Estimated by a model fitted to DFT

We ran surrogate r²SCAN+rVV10 on a P6$_{3}$/mmc CuS (0001)/P2$_{1}$3 CoSi (100) junction and found that its work of separation is 2.03 J/m². When a Fm$\bar{3}$m Ni (110)/I$\bar{4}$2d AgAlS$_{2}$ (101) junction is calculated with surrogate r²SCAN+rVV10 (remark: this method failed a lab check: work of separation), the work of separation is 1.96 J/m². When a P4/mcc TaTe$_{4}$ (110)/I4/mmm TaNi$_{2}$ (001) junction is calculated with surrogate r²SCAN+rVV10, the work of separation is 2.12 J/m². When a Pbcn Mo$_{2}$C (010)/P6$_{3}$/mmc LiO (0001) junction is calculated with surrogate r²SCAN+rVV10 (remark: this method failed a lab check: work of separation), the work of separation is 3.23 J/m². We ran surrogate r²SCAN+rVV10 on a P6$_{3}$/mmc Re (0001)/Fm$\bar{3}$m BaF$_{2}$ (111) junction (remark: this method failed a lab check: work of separation) and found that its work of separation is 0.69 J/m². We ran surrogate r²SCAN+rVV10 on a Pm$\bar{3}$n W (110)/Fm$\bar{3}$m KI (110) junction (remark: this method failed a lab check: work of separation) and found that its work of separation is 0.81 J/m². We ran surrogate r²SCAN+rVV10 on Fd-3m SrPd2(100) on R-3m Sr2NBr(0001) (remark: this method failed a lab check: work of separation) and found that its work of separation is 0.66 J/m². When a Fm$\bar{3}$m LuS (100)/I4/mcm Ba$_{3}$SiO$_{5}$ (001) junction is calculated with surrogate r²SCAN+rVV10 (remark: this method failed a lab check: work of separation), the work of separation is 1.05 J/m².